Values estimated by a neural network for real and hypothetical materials (not first-principles results).

We ran ML-r2SCAN on the (010) surface of Cd3Zr2O7 (Fmm2) and found that its IP is 6.22 eV.
When YAlIrPt7 (R-3m) is calculated with ML-r2SCAN, the estimated energy gap is 0.00 eV.
When Ta2Nb2H7C8 (P-3m1) is calculated with ML-rev-vdW-DF2, the estimated energy gap is 0.00 eV.
When Ca3Mg/amorphous ZrO2 is calculated with ML-r2SCAN (remark: a learned potential made the glass), the rigid work of separation is 3.28 J/m2.
We ran ML-r2SCAN with HSE06's shift on melt-quenched amorphous (Al2O3)0.307(MgO)0.392(SiO2)0.301 (remark: a learned potential made the glass; this method failed a lab check) and found that its estimated Tauc band gap is 5.53 eV.
When an amorphous SiO2/HfO2 gate stack with 75% Sn–25% Eu oxide dipole layer is calculated with ML-r2SCAN (remark: a learned potential made the glass; this method failed a lab check; the HfO2 is largely crystalline), the change in threshold voltage is -0.118 V.
When V3Sb on diamond(111) is calculated with ML-r2SCAN with HSE06 band edges (remark: this method failed a lab check), the Schottky barrier Φn is 3.87 eV.
We ran ML-DD-RSH-CAM on Br on O's site in Rb6Ge2O7 (P21/c) (remark: further charges may be stable) and found that its (0/+) CTL above the VBM is 5.26 eV.